# Output of a DFT surrogate for known or invented materials (not first-principles results)

Formula, Method, Remark, Work of separation [J/m^2]
FeCo(110) grown on gallium(III) selenide (010), ML-r2SCAN+rVV10, this method failed a lab check, 1.8
yttrium iodide (0001) grown on boron arsenide (110), ML-r2SCAN+rVV10, this method failed a lab check, 0.2
vanadium aluminum carbide (0001) grown on barium hydride chloride (001), ML-r2SCAN+rVV10, this method failed a lab check, 1.0
"zirconium dichloride (0001) grown on lanthanum fluorosulfide (101), coincidence cell 3", ML-r2SCAN+rVV10, this method failed a lab check, 0.3
barium zirconate (100) grown on trigonal silica(01-11), ML-r2SCAN+rVV10, this method failed a lab check, 2.0
zinc aluminate (110) grown on tin niobate (100), ML-r2SCAN+rVV10, this method failed a lab check, 0.9
palladium diantimonide (100) grown on RbHoSe2(10-11), ML-r2SCAN+rVV10, this method failed a lab check, 0.4
germanium difluoride (011) grown on silica(100) (I-42d), ML-r2SCAN+rVV10, this method failed a lab check, 2.0
Hf3Al3C5(0001) grown on ditungsten boride (101), ML-r2SCAN+rVV10, this method failed a lab check, 4.0
"AgYTe2(101) grown on silicon(100), coincidence cell 3", ML-r2SCAN+rVV10, this method failed a lab check, 1.3
zirconium(0001) grown on cadmium chloride (0001), ML-r2SCAN+rVV10, this method failed a lab check, 1.5
YPt2(111) grown on niobium gallium carbide (0001), ML-r2SCAN+rVV10, this method failed a lab check, 4.4